Learned estimates of DFT results for known or invented materials (not simulated directly):

Calculations on the interface of In0.125Al0.6875Ga0.1875N with ZnSe (substrate: GaN(0001)) with ML-HSE06 with spin–orbit coupling (remark: this method failed a lab check) yield a conduction band offset Ec(ZnSe) − Ec(In0.125Al0.6875Ga0.1875N) of -0.28 eV. Calculations on In0.875Ga0.125As/In0.0625Al0.9375As0.0625Sb0.9375 on GaSb(001) with ML-HSE06 with spin–orbit coupling (remark: this method failed a lab check) yield a conduction band offset Ec(In0.0625Al0.9375As0.0625Sb0.9375) − Ec(In0.875Ga0.125As) of 1.40 eV. With ML-HSE06 with spin–orbit coupling, we obtain for the interface of In0.5Ga0.5As0.6875Sb0.3125 with In0.125Al0.6875Ga0.1875As0.375P0.625 (substrate: InAs(001)) (remark: this method failed a lab check) a conduction band offset Ec(In0.125Al0.6875Ga0.1875As0.375P0.625) − Ec(In0.5Ga0.5As0.6875Sb0.3125) of 0.43 eV. Calculations on the interface of In0.125Ga0.875As with Zn0.625Cd0.375S (substrate: InP(001)) with ML-HSE06 with spin–orbit coupling (remark: this method failed a lab check) yield a conduction band offset Ec(Zn0.625Cd0.375S) − Ec(In0.125Ga0.875As) of 0.29 eV. Calculations on the interface of Al0.4375Ga0.5625As0.625P0.375 with In0.25Al0.625Ga0.125P (substrate: GaP(001)) with ML-HSE06 with spin–orbit coupling (remark: this method failed a lab check) yield a conduction band offset Ec(In0.25Al0.625Ga0.125P) − Ec(Al0.4375Ga0.5625As0.625P0.375) of -0.20 eV. Calculations on the interface of Si0.84375Ge0.15625 with ZnS0.5Se0.25Te0.25 (substrate: Si(001)) with ML-HSE06 with spin–orbit coupling (remark: this method failed a lab check) yield a conduction band offset Ec(ZnS0.5Se0.25Te0.25) − Ec(Si0.84375Ge0.15625) of 0.32 eV. With ML-HSE06 with spin–orbit coupling, we obtain for the interface of Si0.03125Ge0.96875 with Cd0.0625Mg0.9375S0.6875Se0.3125 (substrate: InP(001)) (remark: this method failed a lab check) a conduction band offset Ec(Cd0.0625Mg0.9375S0.6875Se0.3125) − Ec(Si0.03125Ge0.96875) of 0.71 eV. Calculations on In0.25Al0.75As/GaP on GaAs(001) with ML-HSE06 with spin–orbit coupling (remark: this method failed a lab check) yield a conduction band offset Ec(GaP) − Ec(In0.25Al0.75As) of -0.16 eV. Calculations on the interface of In0.3125Al0.5625Ga0.125As with AlAs0.6875Sb0.3125 (substrate: InP(110)) with ML-HSE06 with spin–orbit coupling (remark: this method failed a lab check) yield a conduction band offset Ec(AlAs0.6875Sb0.3125) − Ec(In0.3125Al0.5625Ga0.125As) of 0.33 eV. Calculations on the interface of In0.0625Al0.9375N with Mg0.1875Zn0.8125O (substrate: Mg0.3125Zn0.6875O(0001)) with ML-HSE06 with spin–orbit coupling (remark: this method failed a lab check) yield a conduction band offset Ec(Mg0.1875Zn0.8125O) − Ec(In0.0625Al0.9375N) of -1.07 eV. Calculations on the interface of In0.0625Al0.9375As0.6875Sb0.3125 with Al0.3125Ga0.6875As0.1875P0.8125 (substrate: CdS0.625Se0.375(110)) with ML-HSE06 with spin–orbit coupling (remark: this method failed a lab check) yield a conduction band offset Ec(Al0.3125Ga0.6875As0.1875P0.8125) − Ec(In0.0625Al0.9375As0.6875Sb0.3125) of -0.55 eV. With ML-HSE06 with spin–orbit coupling, we obtain for the interface of In0.4375Al0.4375Ga0.125P with In0.375Ga0.625P (substrate: Si0.5Ge0.5(001)) (remark: this method failed a lab check) a conduction band offset Ec(In0.375Ga0.625P) − Ec(In0.4375Al0.4375Ga0.125P) of 0.12 eV. With ML-HSE06 with spin–orbit coupling, we obtain for the interface of AlAs0.0625P0.9375 with Si0.75Ge0.25 (substrate: GaP(001)) (remark: this method failed a lab check) a conduction band offset Ec(Si0.75Ge0.25) − Ec(AlAs0.0625P0.9375) of 0.15 eV. Calculations on the interface of In0.875Ga0.125As0.75Sb0.25 with In0.25Al0.75Sb (substrate: GaSb(001)) with ML-HSE06 with spin–orbit coupling (remark: this method failed a lab check) yield a conduction band offset Ec(In0.25Al0.75Sb) − Ec(In0.875Ga0.125As0.75Sb0.25) of 1.31 eV. With ML-HSE06 with spin–orbit coupling, we obtain for the interface of Zn0.5Cd0.5Se with In0.4375Al0.4375Ga0.125As (substrate: GaP0.6875Sb0.3125(001)) (remark: this method failed a lab check) a conduction band offset Ec(In0.4375Al0.4375Ga0.125As) − Ec(Zn0.5Cd0.5Se) of 0.40 eV. With ML-HSE06 with spin–orbit coupling, we obtain for the interface of MgSe0.1875Te0.8125 with GaSb (substrate: CdTe(001)) (remark: this method failed a lab check) a conduction band offset Ec(GaSb) − Ec(MgSe0.1875Te0.8125) of -1.03 eV. With ML-HSE06 with spin–orbit coupling, we obtain for the interface of Zn0.4375Cd0.5625Se with In0.5625Al0.4375As0.625P0.375 (substrate: InP(110)) (remark: this method failed a lab check) a conduction band offset Ec(In0.5625Al0.4375As0.625P0.375) − Ec(Zn0.4375Cd0.5625Se) of 0.40 eV. Calculations on In0.0625Ga0.9375Sb/Al0.0625Ga0.9375As0.5Sb0.5 on InAs(001) with ML-HSE06 with spin–orbit coupling (remark: this method failed a lab check) yield a conduction band offset Ec(Al0.0625Ga0.9375As0.5Sb0.5) − Ec(In0.0625Ga0.9375Sb) of -0.32 eV. Calculations on AlAs0.875P0.125/GaAs on GaAs0.75P0.25(001) with ML-HSE06 with spin–orbit coupling (remark: this method failed a lab check) yield a conduction band offset Ec(GaAs) − Ec(AlAs0.875P0.125) of 0.09 eV. With ML-HSE06 with spin–orbit coupling, we obtain for the interface of In0.125Ga0.875As with Al0.25Ga0.75As0.3125P0.6875 (substrate: CdSe(110)) (remark: this method failed a lab check) a conduction band offset Ec(Al0.25Ga0.75As0.3125P0.6875) − Ec(In0.125Ga0.875As) of 0.43 eV. Calculations on the interface of In0.25Ga0.75As with AlAs0.25P0.5Sb0.25 (substrate: GaAs(001)) with ML-HSE06 with spin–orbit coupling (remark: this method failed a lab check) yield a conduction band offset Ec(AlAs0.25P0.5Sb0.25) − Ec(In0.25Ga0.75As) of 0.19 eV. Calculations on the interface of In0.625Al0.1875Ga0.1875P with In0.125Al0.125Ga0.75P (substrate: InP(001)) with ML-HSE06 with spin–orbit coupling (remark: this method failed a lab check) yield a conduction band offset Ec(In0.125Al0.125Ga0.75P) − Ec(In0.625Al0.1875Ga0.1875P) of -0.11 eV. With ML-HSE06 with spin–orbit coupling, we obtain for the interface of In0.0625Ga0.9375As0.8125Sb0.1875 with In0.3125Ga0.6875As (substrate: GaP(001)) (remark: this method failed a lab check) a conduction band offset Ec(In0.3125Ga0.6875As) − Ec(In0.0625Ga0.9375As0.8125Sb0.1875) of -0.19 eV. With ML-HSE06 with spin–orbit coupling, we obtain for the interface of CdSe with Hg0.6875Zn0.3125S0.375Te0.625 (substrate: ZnTe(001)) (remark: this method failed a lab check) a conduction band offset Ec(Hg0.6875Zn0.3125S0.375Te0.625) − Ec(CdSe) of -0.29 eV. Calculations on the interface of AlAs with In0.75Al0.25As0.3125P0.6875 (substrate: InP(001)) with ML-HSE06 with spin–orbit coupling (remark: this method failed a lab check) yield a conduction band offset Ec(In0.75Al0.25As0.3125P0.6875) − Ec(AlAs) of -0.15 eV. With ML-HSE06 with spin–orbit coupling, we obtain for the interface of In0.5Ga0.5As with In0.3125Al0.6875P (substrate: In0.0625Ga0.9375As(001)) (remark: this method failed a lab check) a conduction band offset Ec(In0.3125Al0.6875P) − Ec(In0.5Ga0.5As) of 0.36 eV. Calculations on the interface of In0.0625Al0.625Ga0.3125As with In0.375Al0.625As0.6875P0.3125 (substrate: InP(001)) with ML-HSE06 with spin–orbit coupling (remark: this method failed a lab check) yield a conduction band offset Ec(In0.375Al0.625As0.6875P0.3125) − Ec(In0.0625Al0.625Ga0.3125As) of 0.03 eV. Calculations on In0.1875Al0.8125P/AlAs0.5625P0.4375 on Al0.8125Ga0.1875P(110) with ML-HSE06 with spin–orbit coupling (remark: this method failed a lab check) yield a conduction band offset Ec(AlAs0.5625P0.4375) − Ec(In0.1875Al0.8125P) of -0.03 eV. Calculations on the interface of Al0.625Ga0.375As0.5Sb0.5 with In0.375Al0.625P (substrate: GaSb(001)) with ML-HSE06 with spin–orbit coupling (remark: this method failed a lab check) yield a conduction band offset Ec(In0.375Al0.625P) − Ec(Al0.625Ga0.375As0.5Sb0.5) of -0.39 eV. Calculations on the interface of Zn0.0625Cd0.9375Te with MgTe (substrate: CdTe(110)) with ML-HSE06 with spin–orbit coupling (remark: this method failed a lab check) yield a conduction band offset Ec(MgTe) − Ec(Zn0.0625Cd0.9375Te) of 0.95 eV. Calculations on ZnSe0.125Te0.875/In0.0625Al0.9375P0.125Sb0.875 on InAs(110) with ML-HSE06 with spin–orbit coupling (remark: this method failed a lab check) yield a conduction band offset Ec(In0.0625Al0.9375P0.125Sb0.875) − Ec(ZnSe0.125Te0.875) of 0.03 eV. With ML-HSE06 with spin–orbit coupling, we obtain for the interface of In0.625Al0.375P with In0.0625Ga0.9375As (substrate: GaAs(001)) (remark: this method failed a lab check) a conduction band offset Ec(In0.0625Ga0.9375As) − Ec(In0.625Al0.375P) of -0.38 eV.